{"compound": "tetragonal Ca4Ir16Pd3Rh", "space_group": "P422, No. 89", "method": "ML-DFT-r2SCAN", "log moment slope with log volume": 6.71}
{"compound": "orthorhombic VFe2Ag7Ir2", "space_group": "Immm, No. 71", "method": "ML-DFT-r2SCAN", "reflectance (dip in reflectance) [%]": 58.1}
{"compound": "tetragonal LaHf6In6Pt8Rh4", "space_group": "I4/mmm, No. 139", "method": "ML-DFT-r2SCAN", "Debye temperature [K]": 266}
{"compound": "orthorhombic La6CoGe2", "space_group": "Amm2, No. 38", "method": "ML-DFT-r2SCAN", "lead of parallel spins over the best other order [meV per magnetic atom]": -3}